Approximate values: calculated results with some random noise added.

The short answer is that the approximate r2SCAN meta-GGA 3D migration energy barrier Em for interstitial Cu (Cu_i) diffusion in zinc-blende aluminum arsenide (F-43m, singly positive) is about 0.05 eV.
If approximate HSE06 hybrid DFT is used for interstitial F (F_i) diffusion in diamond-cubic germanium (Fd-3m, singly negative), the resulting 3D migration energy barrier Em is about 0.29 eV.
Next is C on Si's site next to S on C's site in 4H-SiC (P63mc) (remark: C_Si–S_C can rearrange into a lower defect), where approximate HSE06 hybrid DFT puts the binding energy Eb (energy cost of separating the pair) for n-type limit, EF = Ec at about 2.3 eV.
Evaluating the energy required to form a vacancy for Si migration by the vacancy mechanism in Ti (P63/mmc, hcp, on Ti's site, paired with a vacancy of Ti) with approximate r2SCAN meta-GGA gives about 2.1 eV.
The approximate r2SCAN meta-GGA functional places the highest saddle-point energy for solute jumps for Va_Sn-mediated Ga_Sn diffusion in rutile tin dioxide (P42/mnm, net charge -5) (remark: r2SCAN's barrier changed by -0.32 eV from the smaller supercell to the larger, so it may not be converged in the cell's size; The guest and the vacancy have formal charges of one sign, so they may repel, and be kept together only by the definition) at about 1.52 eV.
Note on the H interstitial neighboring the H interstitial (H_i–H_i) in zirconium silicate (I41/amd): binding energy Eb (energy cost of separating the pair) for neutral pair from neutral constituents with approximate HSE06 hybrid DFT is 3.8 eV.
The approximate r2SCAN+rVV10 with HSE06 band edges barrier height for holes going from MoSeS to WSSe for a vertical WSSe/MoSeS heterostructure of monolayers (remark: this method failed a lab check: barrier for holes) is about -1.0 eV.
In the approximate r2SCAN meta-GGA description of a vacant O site neighboring substitutional Al on the Zn site (Va_O–Al_Zn) in B4 zinc oxide, the binding energy Eb (energy cost of separating the pair) for Al_Zn^{+1} + Va_O^{+2} → (Al_Zn-Va_O)^{+3} is about -1.16 eV.
Approximate r2SCAN meta-GGA 3D migration energy Em (upper bound) for interstitial Mo (Mo_i) diffusion in θ-alumina (C2/m, doubly positive, unpaired electrons: 2): 2.2 eV.
The short answer is that the approximate r2SCAN meta-GGA E(d = 4.37 Å) − E(nearest pair) for q = +2 (lowest found) for substitutional Zr on the Al site neighboring substitutional O on the N site (Zr_Al–O_N) in wurtzite aluminum nitride is about 0.0 eV.
Entry for Ti5Sn3 on GaSb(001) (remark: this method failed its lab check): approximate r2SCAN with HSE06 band edges p-SBH = 0.55 eV.
